Values estimated by a neural network for real and hypothetical materials.

- intermetallic NiRu2Al3 in No. 65: ML-r2SCAN meta-GGA plasmonic quality −ε1/ε2 at 633 nm 0.0
- intermetallic YZn11Al in No. 12: ML-r2SCAN meta-GGA plasmonic quality −ε1/ε2 at 633 nm 0.1
- Cu8Sb3P2 in No. 74: ML-r2SCAN meta-GGA plasmonic quality −ε1/ε2 at 633 nm 0.2
- ZnAs4PdSe4 in No. 221: ML-r2SCAN+rVV10 plasmonic quality −ε1/ε2 at 633 nm 0.3
- intermetallic Mn6BeIr in No. 194: ML-r2SCAN meta-GGA plasmonic quality −ε1/ε2 at 633 nm 0.0
- Ta3IrGe2C in Fd-3m: ML-r2SCAN meta-GGA plasmonic quality −ε1/ε2 at 633 nm 0.0
- Li6V2Ga3Cu9 in Aem2: ML-r2SCAN meta-GGA plasmonic quality −ε1/ε2 at 633 nm 0.4
- Ca3NbZn3 in C2/m: ML-r2SCAN meta-GGA plasmonic quality −ε1/ε2 at 633 nm 0.4
- Mg3YGa4 in P4/mmm: ML-r2SCAN meta-GGA plasmonic quality −ε1/ε2 at 633 nm 0.9
- intermetallic YMnPt6 in No. 123: ML-r2SCAN meta-GGA plasmonic quality −ε1/ε2 at 633 nm 0.0
- CaAlGeF in P4/nmm: ML-r2SCAN meta-GGA plasmonic quality −ε1/ε2 at 633 nm 0.1
- intermetallic Mg14CdPb in No. 146: ML-r2SCAN meta-GGA plasmonic quality −ε1/ε2 at 633 nm 2.2
- 312 MAX phase Hf3SnC2: ML-r2SCAN meta-GGA plasmonic quality −ε1/ε2 at 633 nm 0.0
- intermetallic HfMg6Cu6Ni4 in No. 148: ML-r2SCAN meta-GGA plasmonic quality −ε1/ε2 at 633 nm 0.5
- Y6Zn9In6Ag2Au in R-3m: ML-r2SCAN meta-GGA plasmonic quality −ε1/ε2 at 633 nm 0.1
- La2RhPt4Sn3 in P-4m2: ML-r2SCAN meta-GGA plasmonic quality −ε1/ε2 at 633 nm 0.2